compound  functional  remark  result
In0.8125Al0.1875As/InAs0.625P0.375 on In0.75Al0.25As(001)  ML-HSE06 + spin-orbit coupling  this method failed a lab check  valence band step from InAs₀.₆₂₅P₀.₃₇₅ to In₀.₈₁₂₅Al₀.₁₈₇₅As 0.04 eV
Hg0.25Mg0.75Se/In0.5Al0.5As0.875Sb0.125 on ZnTe(001)  ML-HSE06 + spin-orbit coupling  this method failed a lab check  valence band step from In₀.₅Al₀.₅As₀.₈₇₅Sb₀.₁₂₅ to Hg₀.₂₅Mg₀.₇₅Se -1.12 eV
junction between Cd₀.₂₅Mg₀.₇₅Se₀.₆₈₇₅Te₀.₃₁₂₅ and HgₓMg₁₋ₓSe (x = 0.25), pseudomorphic on GaSb(110)  ML-HSE06 + spin-orbit coupling  this method failed a lab check  valence band step from Hg₀.₂₅Mg₀.₇₅Se to Cd₀.₂₅Mg₀.₇₅Se₀.₆₈₇₅Te₀.₃₁₂₅ 0.26 eV
junction between InₓGa₁₋ₓAs (x = 0.125) and Si₁₋ₓGeₓ (x = 0.90625), pseudomorphic on In₀.₀₆₂₅Al₀.₉₃₇₅As(001)  ML-HSE06 + spin-orbit coupling  this method failed a lab check  valence band step from Si₀.₀₉₃₇₅Ge₀.₉₀₆₂₅ to In₀.₁₂₅Ga₀.₈₇₅As -0.49 eV
junction between MgS₁₋ₓSeₓ (x = 0.125) and Cd₀.₁₈₇₅Mg₀.₈₁₂₅S₀.₉₃₇₅Te₀.₀₆₂₅, pseudomorphic on GaAs(110)  ML-HSE06 + spin-orbit coupling  this method failed a lab check  valence band step from Cd₀.₁₈₇₅Mg₀.₈₁₂₅S₀.₉₃₇₅Te₀.₀₆₂₅ to MgS₀.₈₇₅Se₀.₁₂₅ -0.68 eV
junction between InₓGa₁₋ₓP (x = 0.5625) and Al₀.₁₂₅Ga₀.₈₇₅P₀.₅Sb₀.₅, pseudomorphic on GaAs(110)  ML-HSE06 + spin-orbit coupling  this method failed a lab check  valence band step from Al₀.₁₂₅Ga₀.₈₇₅P₀.₅Sb₀.₅ to In₀.₅₆₂₅Ga₀.₄₃₇₅P -0.76 eV
junction between In₀.₂₅Al₀.₁₂₅Ga₀.₆₂₅As₀.₈₁₂₅P₀.₁₈₇₅ and AlₓGa₁₋ₓAs (x = 0.9375), pseudomorphic on GaAs(001)  ML-HSE06 + spin-orbit coupling  this method failed a lab check  valence band step from Al₀.₉₃₇₅Ga₀.₀₆₂₅As to In₀.₂₅Al₀.₁₂₅Ga₀.₆₂₅As₀.₈₁₂₅P₀.₁₈₇₅ 0.46 eV
junction between InₓGa₁₋ₓP (x = 0.5) and In₀.₇₅Al₀.₁₂₅Ga₀.₁₂₅P, pseudomorphic on GaAs(001)  ML-HSE06 + spin-orbit coupling  this method failed a lab check  valence band step from In₀.₇₅Al₀.₁₂₅Ga₀.₁₂₅P to In₀.₅Ga₀.₅P -0.03 eV
junction between AlₓGa₁₋ₓAs (x = 0.6875) and Si₁₋ₓGeₓ (x = 0.875), pseudomorphic on Ge(001)  ML-HSE06 + spin-orbit coupling  this method failed a lab check  valence band step from Si₀.₁₂₅Ge₀.₈₇₅ to Al₀.₆₈₇₅Ga₀.₃₁₂₅As -0.92 eV
junction between InₓGa₁₋ₓP (x = 0.3125) and InₓAl₁₋ₓP (x = 0.25), pseudomorphic on GaAs(001)  ML-HSE06 + spin-orbit coupling  this method failed a lab check  valence band step from In₀.₂₅Al₀.₇₅P to In₀.₃₁₂₅Ga₀.₆₈₇₅P 0.40 eV
junction between GaAs₀.₄₃₇₅P₀.₅Sb₀.₀₆₂₅ and MgS₁₋ₓTeₓ (x = 0.125), pseudomorphic on AlAs₀.₇₅P₀.₂₅(001)  ML-HSE06 + spin-orbit coupling  this method failed a lab check  valence band step from MgS₀.₈₇₅Te₀.₁₂₅ to GaAs₀.₄₃₇₅P₀.₅Sb₀.₀₆₂₅ 1.48 eV
junction between In₀.₉₃₇₅Al₀.₀₆₂₅As₀.₈₇₅Sb₀.₁₂₅ and In₀.₈₁₂₅Al₀.₁₈₇₅As₀.₉₃₇₅Sb₀.₀₆₂₅, pseudomorphic on GaSb(110)  ML-HSE06 + spin-orbit coupling  this method failed a lab check  valence band step from In₀.₈₁₂₅Al₀.₁₈₇₅As₀.₉₃₇₅Sb₀.₀₆₂₅ to In₀.₉₃₇₅Al₀.₀₆₂₅As₀.₈₇₅Sb₀.₁₂₅ 0.10 eV